crystal  space group  functional  phonon contribution to the Helmholtz free energy (T = 600 K) [meV/atom]
InGaO3  Cmc21, no. 36  ML-r2SCAN+rVV10  -45